Neural-network predictions for possibly hypothetical materials (not simulated directly):

With ML-r2SCAN, we obtain for the (10-11) surface of Y2Fe17 [R-3m, #166] an E_vac − EF of 3.69 eV.